Machine-learning estimates, not calculations

Fm-3m HfN(100) on Pmc21 AlGaN2(010) [wurtzite (10-10)] | ML-predicted r²SCAN+rVV10 (remark: this method failed a lab check: work of separation) | interfacial work of separation 2.64 J m⁻²
Ti2GaN(10-10) (P63/mmc) on a CuInSe2(101) (I-42d) substrate | ML-predicted r²SCAN+rVV10 (remark: this method failed a lab check: work of separation) | interfacial work of separation 1.21 J m⁻²
Pm-3m CuAu3(110) on I4/mmm In(001) | ML-predicted r²SCAN+rVV10 | interfacial work of separation 2.27 J m⁻²
Ga(100) (Cmce) on a LaGa2(0001) (P6/mmm) substrate | ML-predicted r²SCAN+rVV10 | interfacial work of separation 2.85 J m⁻²
Fm-3m Fe3Si(111) on I41md NbP(001) | ML-predicted r²SCAN+rVV10 | interfacial work of separation 4.67 J m⁻²
As(0001) (R-3m) on a GeTe(111) (Fm-3m) substrate | ML-predicted r²SCAN+rVV10 (remark: this method failed a lab check: work of separation) | interfacial work of separation 0.35 J m⁻²
Cs2P3(111) (Fmmm) on an AgCuS(100) (Cmcm) substrate | ML-predicted r²SCAN+rVV10 | interfacial work of separation 0.48 J m⁻²
I23 Bi12GeO20(100) on P4/nmm BaHBr(001) | ML-predicted r²SCAN+rVV10 | interfacial work of separation 0.39 J m⁻²
K(110)–orthorhombic perovskite-type YAlO3(010) interface | ML-predicted r²SCAN+rVV10 (remark: this method failed a lab check: a work of adhesion's change between two substrates) | interfacial work of separation 1.48 J m⁻²
Fm-3m KCl(100) on Pnma PbBr2(100) | ML-predicted r²SCAN+rVV10 | interfacial work of separation 0.18 J m⁻²
P63/mmc V2GaC(0001) on F-43m AlAs(110) | ML-predicted r²SCAN+rVV10 (remark: this method failed a lab check: work of separation) | interfacial work of separation 2.89 J m⁻²
P6/mmm NdGa2(0001) on Fd-3m LaPt2(111) | ML-predicted r²SCAN+rVV10 | interfacial work of separation 2.67 J m⁻²
NbAs(001) (I41md) on a TiRe(110) (Pm-3m) substrate | ML-predicted r²SCAN+rVV10 | interfacial work of separation 4.9 J m⁻²
SrMg(100) (Pm-3m) on an YPt3(110) (Pm-3m) substrate | ML-predicted r²SCAN+rVV10 | interfacial work of separation 4.04 J m⁻²
Sc(0001) on C(111) (diamond structure) | ML-predicted r²SCAN+rVV10 (remark: this method failed its lab check) | interfacial work of separation 2.95 J m⁻²
TbMg(110) (Pm-3m) on a GeSe(001) (Pnma) substrate | ML-predicted r²SCAN+rVV10 (remark: this method failed a lab check: work of separation) | interfacial work of separation 1.96 J m⁻²
Cu3Au(111) (Pm-3m) on a TmTl(110) (Pm-3m) substrate | ML-predicted r²SCAN+rVV10 | interfacial work of separation 2.47 J m⁻²
R-3m PdCoO2(01-15) on P42/mnm IrO2(110) | ML-predicted r²SCAN+rVV10 | interfacial work of separation 2.17 J m⁻²
P6/mmm SrPd5(10-10) on Fm-3m ZrN(100) | ML-predicted r²SCAN+rVV10 | interfacial work of separation 3.02 J m⁻²
BaNbO3(100) (Pm-3m) on an AgScO2(01-12) (R-3m) substrate | ML-predicted r²SCAN+rVV10 (remark: this method failed a lab check: work of separation) | interfacial work of separation 1.37 J m⁻²
P6/mmm VB2(10-12) on R-3m CuCrO2(1-102) | ML-predicted r²SCAN+rVV10 (remark: this method failed a lab check: work of separation) | interfacial work of separation 3.01 J m⁻²
ZrSi(001) (Cmcm) on a MgBe2N2(0001) (P-3m1) substrate | ML-predicted r²SCAN+rVV10 (remark: this method failed a lab check: work of separation) | interfacial work of separation 1.03 J m⁻²
NbIr(100) (P4/mmm) on a TiSi2(021) (Cmcm) substrate | ML-predicted r²SCAN+rVV10 | interfacial work of separation 4.48 J m⁻²
Ru4Si3(010) (Pnma) on an YZn(110) (Pm-3m) substrate | ML-predicted r²SCAN+rVV10 | interfacial work of separation 3.3 J m⁻²
HfB2(10-11) (P6/mmm) on a HoTl(110) (Pm-3m) substrate | ML-predicted r²SCAN+rVV10 | interfacial work of separation 2.7 J m⁻²
Cs2S(001) (Pnma) on a GdScO3(001) (Pnma) substrate | ML-predicted r²SCAN+rVV10 | interfacial work of separation 0.36 J m⁻²
CuCl(100) (F-43m) on a La2Si2O7(011) (P21/c) substrate | ML-predicted r²SCAN+rVV10 | interfacial work of separation 1.09 J m⁻²
Ta2O5(100) (C2/c) on an AlN(11-20) (P63mc) substrate | ML-predicted r²SCAN+rVV10 | interfacial work of separation 2.77 J m⁻²
Ta3AlC2(0001) (P63/mmc) on a CuI(10-10) (P63mc) substrate | ML-predicted r²SCAN+rVV10 (remark: this method failed a lab check: work of separation) | interfacial work of separation 1.54 J m⁻²
Ca(111)–B-terminated rhenium diboride-type ReB2(0001) interface | ML-predicted r²SCAN+rVV10 (remark: this method has passed no lab check, and failed one on pairs that react) | interfacial work of separation 2.74 J m⁻²
Ni(110) (Fm-3m) on a CdGeAs2(110) (I-42d) substrate | ML-predicted r²SCAN+rVV10 (remark: this method failed a lab check: work of separation) | interfacial work of separation 2.7 J m⁻²
I-42d CdSnAs2(110) on F-43m BN(110) | ML-predicted r²SCAN+rVV10 | interfacial work of separation 0.45 J m⁻²